Values estimated by a neural network for real and hypothetical materials (not calculations)

Crystal & Symmetry & Case & Functional & Remark & Result \\
\hline
Ag$_{5}$Si$_{3}$ & No. 193 & - & ML-r²SCAN & - & unscreened plasma frequency 4.58 eV \\
Er$_{3}$Si$_{5}$ contact on c-BN(110) & - & - & ML-r2SCAN with HSE06 band edges & this method failed a lab check; 4f levels left out & electron injection barrier 2.63 eV \\
Rb$_{3}$AgZn$_{2}$F$_{9}$ & No. 164 & - & ML-PBEsol & - & compression modulus 70 GPa \\
Rb3PuCo2F11 & P1 & - & ML-HSE06 & - & high-frequency dielectric constant 2.27 \\
SrPd$_{4}$As$_{3}$ & No. 123 & - & ML-r²SCAN & - & shear modulus G 30.3 GPa \\
LaAu$_{2}$Si$_{2}$ & No. 139 & (001) face & ML-r²SCAN & - & work function φ 4.27 eV \\
SrBiGaB$_{2}$O$_{7}$ & No. 35 & - & ML-r²SCAN & - & high-frequency dielectric constant 3.86 \\
Zn2AlCr3Se8 & R-3m & - & ML-r2SCAN+rVV10 & - & electron band mass 0.65 mₑ \\
Er2CoSiPd2Au2 & Cmm2 & neutral Au vacancy, Au-rich & ML-r²SCAN & - & E$_{f}$ 1.34 eV \\
MnPd$_{6}$Pt$_{5}$ & No. 65 & - & ML-r²SCAN & - & predicted band gap 0.00 eV \\
silver(111)/iridium triantimonide (110) interface & - & - & ML-r2SCAN+rVV10 with HSE06 band edges & this method failed a lab check & electron injection barrier 0.82 eV \\
Ag$_{2}$ZnSnTe$_{3}$S & No. 8 & - & ML-r2SCAN+rVV10 & - & hole eff. mass 0.44 mₑ \\
MoNi$_{4}$ contact on SiGe(110) & - & - & ML-r²SCAN & - & interface energy -0.22 J m-2 \\
amorphous As66Se24Te10 & - & - & an ML model of a learned potential & - & density (d) 4.59 g/cc \\
Mg$_{2}$Au contact on InGaP$_{2}$(110) & - & - & ML-r²SCAN & - & interface energy 0.41 J m-2 \\
monolayer BiOI on Zr(0001) & - & - & ML-r2SCAN+rVV10 with HSE06 band edges & this method failed a lab check & electron injection barrier -0.71 eV \\